Rough figures, taken from calculations and perturbed at random

α-Al2O3, complex of the Al monovacancy and a single Ca atom replacing Al at nearest-neighbour separation
functional: approximate HSE06
remark: Ca_Al–v_Al can rearrange into a lower defect
transition level below conduction band (-2/-3): 5.43 eV

4H-SiC, C_Si-V_Si pair
functional: approximate HSE06
remark: C_Si–v_Si(-4) may not be converged; C_Si–v_Si can rearrange into a lower defect; at or just beyond a band edge in HSE06
-3/-4 transition level relative to the CBM (downward): -0.29 eV

ferroelectric orthorhombic HfO2, C substituting for O immediately neighbouring a single Si atom replacing Hf
functional: approximate HSE06
+2/+1 level below the conduction band minimum: 2.67 eV